Compound & Symmetry & Method & Remark & Result \\
\hline
AlMg$_2$N$_4$Sb & Pmn2$_1$ & ML-r²SCAN & - & vibrational contribution to the free energy at 50 K 81.8 meV atom⁻¹ \\
InS$_4$SbSn & P2$_1$ & ML-HSE06 & - & sub-gap reflectivity R 0.237 \\
Sc2AgAs & Cmcm & ML-r2SCAN+rVV10 & - & RMS Fermi velocity 3.47 ×10⁵ m/s \\
amorphous Mg74Ag26 oxide & - & ML-r2SCAN+rVV10 & a learned potential made the glass & mean nearest-neighbour bond distance 2.157 Å \\